Machine-learning estimates, not calculations

| crystal | theory | remark | result |
|---|---|---|---|
| RuAl(110) deposited on Ca-terminated orthorhombic perovskite-structured CaTiO3(010) | estimated r2SCAN+rVV10 | this method failed a lab check: a work of adhesion's change between two substrates | interfacial cleavage energy 1.08 J/m² |
| Mo2B(001) grown on MgAs4(100) | estimated r2SCAN+rVV10 | this method failed a lab check: work of separation | work of separation (WoS) 2.94 J/m² |